According to ML-r2SCAN, La3Pd4Pt4 (Cmcm) has a G of 36.9 GPa.

At the ML-HSE06 level, La on the Ba site (La_Ba) in BaZrO3 (Pm-3m) (remark: further charges may be stable) shows a (0/1+) level relative to the valence band maximum of 4.66 eV.

According to ML-r2SCAN+rVV10, KPuCl5 (C2/c) has an electron effective mass of 19.3 mₑ.

According to ML-r2SCAN, K5CaZnSnGeBr7 (P2_1/c) has an estimated bandgap energy of 1.71 eV.

According to ML-r2SCAN with HSE06's shift, a-Si-Hf-O (cation ratio Si:Hf = 87:13) (remark: a learned potential made the glass; this method failed a lab check) has an estimated Tauc gap energy ET of 6.60 eV.

According to ML-r2SCAN+rVV10, Rh(001) on Mo-ended Mo3Si(001) (A15 structure) (remark: this method failed a lab check) has a W_sep of 5.07 J/m².

At the ML-r2SCAN+rVV10 with HSE06 band edges level, Fm-3m AgBr(100) on P-3m1 BaMg2P2(10-11) shows a valence band offset of AgBr with respect to BaMg2P2 of -0.61 eV.

According to ML-BEEF-vdW, ThCrSiN (P4/nmm) has an estimated bandgap energy of 0.00 eV.

According to ML-r2SCAN, a dilute Cu solute in Pd (Fm-3m) has a solution energy referenced to the solute's elemental chemical potential of -0.19 eV.

According to ML-HSE06, Tl2Na2GeS4 (P21/c) has an estimated bandgap energy of 2.74 eV.

At the ML-r2SCAN+rVV10 with HSE06 band edges level, P-3m1 Ta2C(10-10) on a Fddd Sc2S3(001) substrate (remark: this method failed a lab check) shows an n-type Schottky barrier height of 0.17 eV.

According to ML-r2SCAN, the Ru(Mg) alloy at 800 K has a ΔG_seg (bulk → GB) of -0.56 eV.